Surrogate-model predictions

Cmcm NiB(010) on Pnnm FeSe2(101) by surrogate r²SCAN+rVV10 (remark: this method failed a lab check: work of separation) → work of separation 1.31 J/m²
P6₃/mmc Zr(10-11) on P4mm PbTiO₃(210) by surrogate r²SCAN+rVV10 (remark: this method failed a lab check: work of separation) → work of separation 3.29 J/m²
P6/mmm YGa₂(10-11) on Fm-3m Ag(111) by surrogate r²SCAN+rVV10 → work of separation 1.94 J/m²
Pmna PdP₂O₆(010) on P4/nmm NdOCl(001) by surrogate r²SCAN+rVV10 → work of separation 0.5 J/m²
I4/m Ti₅Se₄(110) on Ibam Ba₂ZnAs₂(010) by surrogate r²SCAN+rVV10 (remark: this method failed a lab check: work of separation) → work of separation 0.69 J/m²
P6/mmm VB₂(10-11) on I4/mmm Y₂BiO₂(101) by surrogate r²SCAN+rVV10 → work of separation 1.19 J/m²
I4₁/amd Mo₂N(001) on Pm-3m RuAl(100) by surrogate r²SCAN+rVV10 → work of separation 6.05 J/m²
Fm-3m ZrB12(110) on F-43m GaSb(110) by surrogate r²SCAN+rVV10 (remark: this method failed a lab check: work of separation) → work of separation 1.76 J/m²
Ta₂C(0001) (anti-CdI2 structure) with a RuAl(110) overlayer by surrogate r²SCAN+rVV10 (remark: this method has passed no lab check, and failed one on pairs that react) → work of separation 5.31 J/m²
Cmcm FeAl₆(111) on Fm-3m Pt(100) by surrogate r²SCAN+rVV10 → work of separation 5.17 J/m²
Pmc21 AlInN2(010) [wurtzite (10-10)] on R-3 MgTiO3(01-12) by surrogate r²SCAN+rVV10 → work of separation 1.31 J/m²
I4/mmm Rb₂CaH₄(001) on Fm-3m Rb₂O(100) by surrogate r²SCAN+rVV10 → work of separation 0.26 J/m²
P-3m1 PdTe₂(0001) on Fm-3m Al(100) by surrogate r²SCAN+rVV10 → work of separation 1.09 J/m²
Pm-3m ThRh₃(111) on Fd-3m SrPd₂(111) by surrogate r²SCAN+rVV10 → work of separation 2.9 J/m²
Ti-terminated Ti₃SiC₂(0001) (312 MAX structure) with a Zr(0001) overlayer by surrogate r²SCAN+rVV10 (remark: this method has passed no lab check, and failed one on pairs that react) → work of separation 3.93 J/m²
Pm-3m HoHg(100) on P-3m1 SiTe₂(01-11) by surrogate r²SCAN+rVV10 → work of separation 2.65 J/m²
Pm-3n V3Sn(110) on Fm-3m Pb(110) by surrogate r²SCAN+rVV10 → work of separation 2.96 J/m²
Pbcn W2C(010) on Im-3m Ta(110) by surrogate r²SCAN+rVV10 → work of separation 5.73 J/m²
P-6m2 TaN(10-10) on R-3m PtTe(0001) by surrogate r²SCAN+rVV10 → work of separation 0.58 J/m²
I4/mcm CuAl₂(110) on P4₂/mnm MoO₂(100) by surrogate r²SCAN+rVV10 → work of separation 2.37 J/m²
Pnma Ir3Si4(100) on P63/mmc Ti2AlN(0001) by surrogate r²SCAN+rVV10 → work of separation 4.59 J/m²
R-3m LiRhO₂(10-14) on I-42d AgAlTe₂(101) by surrogate r²SCAN+rVV10 → work of separation 1 J/m²
Fm-3m Al(100) on Fm-3m TbN(100) by surrogate r²SCAN+rVV10 (remark: this method failed a lab check: work of separation) → work of separation 1.59 J/m²
Pm-3m ErMg(111) on Pm-3m VIr3(111) by surrogate r²SCAN+rVV10 → work of separation 3.87 J/m²